Ga6LaPt4 (No. 187) by ML-DFT-r2SCAN -> formation energy from the elements -0.83 eV atom⁻¹
Cu6GaO8 (No. 225) by ML-DFT-r2SCAN -> formation energy from the elements -0.90 eV atom⁻¹
Al2MgPd9 (No. 1) by ML-DFT-r2SCAN -> formation energy from the elements -0.56 eV atom⁻¹
CaO9P3Tl (No. 188) by ML-r2SCANh -> formation energy from the elements -2.50 eV atom⁻¹
In10S24Sc6Y5 (No. 84) by ML-DFT-r2SCAN -> formation energy from the elements -1.56 eV atom⁻¹
HfNb3 (No. 71) by ML-DFT-r2SCAN -> formation energy from the elements 0.06 eV atom⁻¹
La4Li2PaRb (No. 63) by ML-DFT-r2SCAN -> formation energy from the elements 0.07 eV atom⁻¹
AgCu4La5 (No. 123) by ML-DFT-r2SCAN -> formation energy from the elements -0.14 eV atom⁻¹